Compound	Symmetry	Functional	Result
SiMo2O8	C2/c	ML-r2SCAN	average linear thermal expansion coefficient at 300 K 11 10⁻⁶/K
orthorhombic PbNi2Sc2	Cmmm	ML-r2SCAN	average linear thermal expansion coefficient at 300 K 13 10⁻⁶/K
Zr5Ir2	C2/c	ML-r2SCAN, quasi-harmonic to first order	mean linear thermal expansion coefficient at 300 K from r2SCAN 7 10⁻⁶/K
cubic Al5Bi3O12	Ia-3d	ML-r2SCAN	average linear thermal expansion coefficient at 300 K 10 10⁻⁶/K
tetragonal Mn7HfO4In4	P4/mmm	ML-r2SCAN, quasi-harmonic to first order	mean linear thermal expansion coefficient at 300 K from r2SCAN 15 10⁻⁶/K
CsRbHfO3	Pnma	ML-r2SCAN, quasi-harmonic to first order	mean linear thermal expansion coefficient at 300 K from r2SCAN 16 10⁻⁶/K
BiSb	F-43m	ML-r2SCAN+rVV10	average linear thermal expansion coefficient at 300 K 7 10⁻⁶/K
orthorhombic NiPd2B2	Immm	ML-r2SCAN, quasi-harmonic to first order	mean linear thermal expansion coefficient at 300 K from r2SCAN 11 10⁻⁶/K
tetragonal Ga2ZnSiAs4	I-4	ML-r2SCAN+rVV10, quasi-harmonic to first order	mean linear thermal expansion coefficient at 300 K from r2SCAN 6 10⁻⁶/K
tetragonal TaMoC2	P4/mmm	ML-r2SCAN	average linear thermal expansion coefficient at 300 K 6 10⁻⁶/K
cubic ordered Hg0.125Zn0.875Te	F-43m	ML-r2SCAN+rVV10	average linear thermal expansion coefficient at 300 K 8 10⁻⁶/K
orthorhombic Cu8CoGa4Zn5	Pmmm	ML-r2SCAN, quasi-harmonic to first order	mean linear thermal expansion coefficient at 300 K from r2SCAN 18 10⁻⁶/K
monoclinic LaSbO4	C2/c	ML-r2SCAN	average linear thermal expansion coefficient at 300 K 8 10⁻⁶/K
Ge3N2P	C2/m	ML-r2SCAN+rVV10, quasi-harmonic to first order	mean linear thermal expansion coefficient at 300 K from r2SCAN 5 10⁻⁶/K
orthorhombic Sc3BSe6	Cmc2_1	ML-r2SCAN	average linear thermal expansion coefficient at 300 K 12 10⁻⁶/K
ZrNb3C4	Pm-3m	ML-r2SCAN, quasi-harmonic to first order	mean linear thermal expansion coefficient at 300 K from r2SCAN 7 10⁻⁶/K
tetragonal Dy2Ba3Si7O20	P4_2/mnm	ML-r2SCAN	average linear thermal expansion coefficient at 300 K 5 10⁻⁶/K
MnGa3Fe3	Pnma	ML-r2SCAN	average linear thermal expansion coefficient at 300 K 15 10⁻⁶/K
rhombohedral Cu5Al5N8F2	R-3m	ML-r2SCAN, quasi-harmonic to first order	mean linear thermal expansion coefficient at 300 K from r2SCAN 7 10⁻⁶/K
rhombohedral Y4C2Se	R-3m	ML-r2SCAN	average linear thermal expansion coefficient at 300 K 9 10⁻⁶/K
orthorhombic PtZnSi	Pnma	ML-r2SCAN	average linear thermal expansion coefficient at 300 K 12 10⁻⁶/K
HfNb6Ge6	P6/mmm	ML-r2SCAN	average linear thermal expansion coefficient at 300 K 8 10⁻⁶/K
monoclinic GaAl8Y7Ca8Se32	Cm	ML-r2SCAN, quasi-harmonic to first order	mean linear thermal expansion coefficient at 300 K from r2SCAN 11 10⁻⁶/K
monoclinic TaGaO4	C2/m	ML-r2SCAN, quasi-harmonic to first order	mean linear thermal expansion coefficient at 300 K from r2SCAN 3 10⁻⁶/K